Approximate values: calculated results with some random noise added.

Density functional theory with approximate r2SCAN+rVV10 puts the unrelaxed separation energy per unit area for 1L-phosphorene supported on Ag(100) at 1.1 J m⁻².
Note that the approximate DFT (r2SCAN) (+/0) charge transition level above the VBM for a substitutional magnesium impurity at the aluminum site neighboring a substitutional hafnium impurity at the aluminum site in 2H-aluminium nitride is 0.13 eV.
The conduction band discontinuity ΔE<sub>c</sub> (positive if higher in GeBi<sub>2</sub>Te<sub>4</sub>) for GeBi2Te4 on SnS2, according to approximate r2SCAN+rVV10 with HSE06 band edges, is 0.22 eV.
Within approximate DFT (r2SCAN), the band line-up shift (Si<sub>0.5</sub>Ge<sub>0.5</sub> minus Si) for O as an interstitial at the interface of Si0.5Ge0.5 on Si(111) (0.65×10¹⁴ per cm²) (remark: the alloy is an ordered stand-in) comes to about -0.02 eV.
Result for the (10-14) ruthenium grain boundary containing an interstitial carbon impurity in cavity 1, approximate DFT (r2SCAN) level, segregation energy per defect: about -1.45 eV.
In this work, the association energy (positive = bound) for N<sub>O</sub><sup>2+</sup> + Si<sub>Sc</sub><sup>+</sup> -> (N<sub>O</sub>-Si<sub>Sc</sub>)<sup>3+</sup> for N on O's site next to Si on Sc's site in cubic Sc2O3 (Ia-3) at the approximate hybrid DFT (HSE06) level is 0.9 eV.
Approximate DFT (r2SCAN) predicts the relative energy of the most stable configuration found at 4.4 Å separation (q = 0, closest pair set to zero) for a substitutional chlorine impurity at the oxygen site neighboring a substitutional calcium impurity at the gallium site in β-gallium sesquioxide (C2/m, #12) to be about 0.2 eV.
For the β-Al<sub>1.25</sub>In<sub>0.25</sub>Ga<sub>0.5</sub>O<sub>3</sub>/β-Ga<sub>2</sub>O<sub>3</sub> heterojunction grown on β-Al<sub>0.5</sub>Ga<sub>1.5</sub>O<sub>3</sub>(−201) (remark: this method failed a lab check: barrier for holes), we find the approximate dielectric-dependent hybrid + spin-orbit coupling valence band discontinuity ΔE<sub>v</sub> (positive if higher in β-Al<sub>1.25</sub>In<sub>0.25</sub>Ga<sub>0.5</sub>O<sub>3</sub>) to be about -0.12 eV.
The E<sub>seg</sub> (relative to bulk GaAs) that approximate DFT (r2SCAN) assigns to Sc substituting for Al or Ga at the Al<sub>0.5</sub>Ga<sub>0.5</sub>As/GaAs(001) interface (1.56×10¹⁴ per cm²) is about -0.10 eV.
The approximate DFT (r2SCAN) activation energy for diffusion for the manganese–vacancy pair moving on the rhodium sublattice in fcc elemental rhodium is about 3.94 eV.
If approximate HSE06 + spin-orbit coupling is used for P for Si in plane 2 (site 2, with 4 Si as neighbours) at a contact of amorphous Ni0.50Si0.50 on Si, sample 2, the resulting shift in the Schottky barrier for electrons is about -0.4 eV.
For Pb in place of Ge or Si at the interface of Ge on Si(001) (0.84×10¹⁴ per cm²), the change in band offsets (germanium relative to silicon) expected from approximate DFT (r2SCAN) is -0.02 eV.
The table lists the approximate DFT (r2SCAN) energy of segregation from the germanium interior to the interface for substitutional Sn on Ge or Si sites at the Ge/Si<sub>0.25</sub>Ge<sub>0.75</sub>(001) interface (1.59×10¹⁴ per cm²) (remark: the alloy is an ordered stand-in) as about 0.0 eV.
The approximate r2SCAN+rVV10 with HSE06 band edges functional places the conduction band discontinuity ΔE<sub>c</sub> (positive if higher in GeTe) for the rhombohedral GeTe(11-20)/rhombohedral Bi<sub>2</sub>Se<sub>3</sub>(0001) interface at 1.38 eV.
